Machine-learning estimates for known or invented materials (not first-principles results)

Cd3Co4Sn6Se9 (P21), (2 0 1) surface plane, from the bulk band edges | ML-r2SCAN | ionization potential 4.96 eV